Machine-learning estimates, not calculations

Crystal & Functional & Remark & Result \\
\hline
interface between Ti(0001) and HfGeO$_{4}$(112) & ML-estimated r2SCAN+rVV10 & this method failed a lab check: a work of adhesion's change between two substrates & work of interfacial separation per unit area 3.95 J/m² \\
B2 NdHg(110) with a cubic MgPd(100) overlayer & ML-estimated r2SCAN+rVV10 & - & interface separation energy 2.56 J/m² \\
orthorhombic Nb$_{3}$B$_{4}$(001) with a CsCl-type ErMg(110) overlayer & ML-estimated r2SCAN+rVV10 & - & interface separation energy 3.32 J/m² \\
tetragonal ZnCN$_{2}$(110) with an antifluorite Ir$_{2}$P(100) overlayer & ML-estimated r2SCAN+rVV10 & this method failed a lab check: work of separation & interface separation energy 1.28 J/m² \\